crystal & space group & theory & E$_f$ [eV atom⁻¹] \\
\hline
Ca1 Nb1 O6 Sr1 Ti1 & No. 216 & ML-r²SCAN & -3.26 \\
AuSc5Se4 & I4/m & ML-r²SCAN & -1.63 \\
AgCuZrSe3 & P42 & ML-r2SCAN+rVV10 & -0.82 \\
Hf14Ta42MoRu7Pt3 & Cmmm & ML-r²SCAN & -0.26 \\
Sc4ZrGe5 & P4/mmm & ML-r²SCAN & -0.73 \\
Al2 Ge1 Ti5 & No. 140 & ML-r²SCAN & -0.42 \\
Ag2GaS(BS3) & P-3 & ML-r²SCAN & -0.42 \\
Ag1 Ga1 Zn3 & No. 129 & ML-r²SCAN & 0.05 \\